Al2SnO5 (Cmcm), interstitial S
functional: an ML model of the study of a defect (r2SCAN, against HSE06's band edges, with one trapped carrier's self-interaction removed)
remark: further charges may be stable
defect's formation energy in mid-gap, under the growth that favours it: 3.14 eV

ordered Mg0.5Cd0.5Se (P-4m2, No. 115), Cl substituting for Se, at the chemical potential limit most favorable to the defect
functional: ML-r2SCAN+rVV10 with HSE06 band edges
remark: further charges may be stable
formation energy with Fermi level in mid gap: 0.15 eV

yttrium gallium garnet (Y3Ga5O12), O self-interstitial, at the chemical potential limit most favorable to the defect
functional: ML-r2SCAN with HSE06 band edges
remark: further charges may be stable
formation energy with Fermi level in mid gap: 3.20 eV

BeS (beryllium sulfide) (F-43m, No. 216), O substituting for S
functional: an ML model of the study of a defect (r2SCAN, against HSE06's band edges, with one trapped carrier's self-interaction removed)
remark: further charges may be stable
defect's formation energy in mid-gap, under the growth that favours it: 1.74 eV

La2Zr2O7 (C2/m), Cl on O's site, in the growth that favours it most
functional: ML-r2SCAN with HSE06 band edges
remark: further charges may be stable
formation energy with Fermi level in mid gap: -0.16 eV

GeO2 (Pbcn), N on O's site, in the growth that favours it most
functional: ML-r2SCAN with HSE06 band edges
remark: further charges may be stable
formation energy with Fermi level in mid gap: 2.63 eV

ScTiRh2SbTe (P-4m2, No. 115), H interstitial
functional: an ML model of the study of a defect (r2SCAN, against HSE06's band edges)
remark: further charges may be stable
defect's formation energy in mid-gap, under the growth that favours it: 1.73 eV

MgGaAlO4 (Imma), Gd on Mg's site, in the growth that favours it most
functional: ML-r2SCAN with HSE06 band edges
remark: further charges may be stable
formation energy with Fermi level in mid gap: 1.05 eV

Na8GeO6 (R-3, No. 148), O self-interstitial, at the chemical potential limit most favorable to the defect
functional: ML-r2SCAN with HSE06 band edges
remark: further charges may be stable
formation energy with Fermi level in mid gap: 1.40 eV

chalcopyrite Ga0.5Al0.5P, C substituting for P, at the chemical potential limit most favorable to the defect
functional: ML-r2SCAN with HSE06 band edges
remark: further charges may be stable
formation energy with Fermi level in mid gap: 1.26 eV

monoclinic Sr2CaWO6, F substituting for O, at the chemical potential limit most favorable to the defect
functional: ML-r2SCAN with HSE06 band edges
remark: further charges may be stable
formation energy with Fermi level in mid gap: -0.74 eV

chalcopyrite BeSnP2, Ag substituting for Sn
functional: an ML model of the study of a defect (r2SCAN, against HSE06's band edges)
remark: further charges may be stable
defect's formation energy in mid-gap, under the growth that favours it: 2.35 eV

CdGaAsSe (R3m, No. 160), Ag substituting for Cd, at the chemical potential limit most favorable to the defect
functional: ML-r2SCAN+rVV10 with HSE06 band edges
remark: further charges may be stable
formation energy with Fermi level in mid gap: 0.62 eV

Ru2Si3 (ruthenium sesquisilicide) (Pbcn, No. 60), P substituting for Si, at the chemical potential limit most favorable to the defect
functional: ML-r2SCAN with HSE06 band edges
remark: further charges may be stable
formation energy with Fermi level in mid gap: 0.39 eV

BaSr2AlO4F (I4/mcm, No. 140), Li substituting for Sr, at the chemical potential limit most favorable to the defect
functional: ML-r2SCAN with HSE06 band edges
remark: further charges may be stable
formation energy with Fermi level in mid gap: -0.15 eV

Ce2Ta2O9 (P-1, No. 2), Ta vacancy, at the chemical potential limit most favorable to the defect
functional: ML-r2SCAN with HSE06 band edges
remark: further charges may be stable
formation energy with Fermi level in mid gap: 5.88 eV

LiBaBS3 (P21/c, No. 14), H interstitial, at the chemical potential limit most favorable to the defect
functional: ML-r2SCAN+rVV10 with HSE06 band edges
remark: further charges may be stable
formation energy with Fermi level in mid gap: 1.53 eV

y-yttrium disilicate, vanadium substituting for Si, at the chemical potential limit most favorable to the defect
functional: ML-r2SCAN with HSE06 band edges
remark: further charges may be stable
formation energy with Fermi level in mid gap: 0.70 eV

P2S3 (diphosphorus trisulfide) (Pnma, No. 62), S self-interstitial, at the chemical potential limit most favorable to the defect
functional: ML-r2SCAN+rVV10 with HSE06 band edges
remark: further charges may be stable
formation energy with Fermi level in mid gap: 0.76 eV

Zr2SnO6 (P-31m, No. 162), Sc substituting for Zr
functional: an ML model of the study of a defect (r2SCAN, against HSE06's band edges, with one trapped carrier's self-interaction removed)
remark: further charges may be stable
defect's formation energy in mid-gap, under the growth that favours it: 0.46 eV

TiSn7O16 (Immm), N on O's site, in the growth that favours it most
functional: ML-r2SCAN with HSE06 band edges
remark: further charges may be stable
formation energy with Fermi level in mid gap: 2.77 eV

ordered Ga1.5Al0.5O3 (P-1, No. 2), Hf substituting for Ga, at the chemical potential limit most favorable to the defect
functional: ML-r2SCAN with HSE06 band edges
remark: further charges may be stable
formation energy with Fermi level in mid gap: -0.36 eV

CaMgP3O2N5 (C2/m), F on O's site, in the growth that favours it most
functional: ML-r2SCAN with HSE06 band edges
remark: further charges may be stable
formation energy with Fermi level in mid gap: 1.70 eV

CaZnOS (calcium zinc oxysulfide) (P63mc, No. 186), Rb substituting for Ca
functional: an ML model of the study of a defect (r2SCAN, against HSE06's band edges)
remark: further charges may be stable
defect's formation energy in mid-gap, under the growth that favours it: 1.36 eV